ML estimates for real and hypothetical materials

With ML-r²SCAN, we obtain for Cr$_{2}$Mo$_{9}$Zn (space group P4/mmm) a visible light transmittance of a 10 nm film of 12.7 %.
Calculations on LaNi2GaN (space group Cmcm) with ML-r²SCAN yield a visible light transmittance of a 10 nm film of 31.6 %.
Calculations on AcMg$_{4}$Tl$_{2}$ (space group P4$_{2}$/mnm) with ML-r²SCAN yield a visible light transmittance of a 10 nm film of 20.1 %.
With ML-r²SCAN, we obtain for PrRhIn$_{4}$ (space group Cmcm) a visible light transmittance of a 10 nm film of 21.1 %.
Calculations on La$_{3}$NiRh$_{2}$Ga$_{2}$Sn (space group Amm2) with ML-r²SCAN yield a visible light transmittance of a 10 nm film of 23.0 %.
With ML-r²SCAN, we obtain for Hf$_{3}$CTe$_{3}$ (space group P2$_{1}$/m) a visible light transmittance of a 10 nm film of 36.4 %.
With ML-r²SCAN+rVV10, we obtain for Ca2TiNi5Sb5 (space group P3m1) a visible light transmittance of a 10 nm film of 31.4 %.
With ML-r²SCAN, we obtain for Mg4Fe7Sb6 (space group Im-3m) a visible light transmittance of a 10 nm film of 24.1 %.
With ML-r²SCAN, we obtain for La$_{2}$Ir$_{9}$B$_{6}$ (space group P6/mmm) a visible light transmittance of a 10 nm film of 28.3 %.
With ML-r²SCAN, we obtain for W3As3C (space group Fd-3m) a visible light transmittance of a 10 nm film of 20.6 %.
Calculations on V$_{2}$PdFe$_{9}$ (space group P4/mmm) with ML-r²SCAN yield a visible light transmittance of a 10 nm film of 17.2 %.
With ML-r²SCAN, we obtain for LaPd$_{6}$Ge$_{4}$ (space group P-6m2) a visible light transmittance of a 10 nm film of 27.7 %.